Q: What does ML-HSEsol give for LiAl₃As₂Te₂ (P-4m2) (remark: without LO-TO splitting)?
A: The highest Γ-point phonon frequency is 422 cm⁻¹.

Task: estimate the ML-r2SCAN meta-GGA result for VPt9Al2 (Pmc21).
Answer: estimated band gap 0.00 eV

Q: What does ML-r2SCAN meta-GGA give for Os₂Ag (P6₃/mmc)?
A: The estimated band gap is 0.00 eV.

Q: What does ML-r2SCAN meta-GGA give for InMo(PO₄)₃ (R-3)?
A: The modulus of rigidity is 37.5 GPa.

Q: What does ML-r2SCAN meta-GGA give for a pair of Ca_Ra and Ra_Ca antisite defects in CaRa₄O₅ (C2/m) (charge: 0)?
A: The formation energy of a close antisite pair is -0.12 eV.

Q: What does ML-r2SCAN+rVV10 give for C10H4As2S2 (P-1)?
A: The valence-band hole effective mass is 2.62 m₀.

Q: What does ML-r2SCAN+rVV10 give for Pt(001) in contact with TiB(101) (remark: this method failed a lab check)?
A: The work of separation is 5.12 J m⁻².

Task: estimate the ML-HSE06 hybrid DFT result for glassy Ge₃₁Se₃₂Si₂₀Te₁₇ (remark: a learned potential made the glass).
Answer: estimated bandgap energy with band tails omitted 1.73 eV

Task: estimate the ML-r2SCAN meta-GGA result for Ti₂Pt₃RuZn₄ (P-4m2).
Answer: ωp 3.21 eV

Q: What does ML-r2SCAN+rVV10 give for HfTa2O7 (I-4m2)?
A: The estimated band gap is 2.97 eV.

Task: estimate the ML model of a dielectric-dependent hybrid + spin-orbit coupling result for Sr₀.₅Pb₀.₅Zr₀.₇₅Ti₀.₂₅O₃/YAl₀.₅Lu₀.₅O₃ grown on PbSn₀.₅Ti₀.₅O₃(001) (remark: this method failed a lab check).
Answer: conduction band offset ΔEc (positive if lower in Sr₀.₅Pb₀.₅Zr₀.₇₅Ti₀.₂₅O₃) 2.66 eV

Q: What does ML-r2SCAN+rVV10 give for Sc₂Bi₂₀TeSe₄ (P4mm)?
A: The enthalpy of formation is -0.26 eV atom⁻¹.

Task: estimate the ML-r2SCAN meta-GGA result for a pair of Cu_Zn and Zn_Cu antisite defects in MgCu₆Zn₅ (Cmmm) (charge: 0).
Answer: formation energy of a close antisite pair 0.00 eV

Q: What does ML-r2SCAN+rVV10 with HSE06 band edges give for the R-3m LiPb(11-20)/P-1 In₄Sn₃O₁₂(001) interface (remark: this method failed a lab check)?
A: The n-type barrier height is -0.57 eV.

Q: What does ML-r2SCAN meta-GGA give for Na₃Y₂Cu₆BiF₂₄ (I422)?
A: The electron effective mass m* is 20.4 m₀.

Task: estimate the ML-HSE06 + spin-orbit coupling result for InAsP (P content 12.5%)/In₀.₆₈₇₅Ga₀.₃₁₂₅As₀.₃₇₅P₀.₆₂₅ grown on InP(001) (remark: this method failed a lab check).
Answer: valence band offset ΔEv (positive if lower in In₀.₆₈₇₅Ga₀.₃₁₂₅As₀.₃₇₅P₀.₆₂₅) 0.29 eV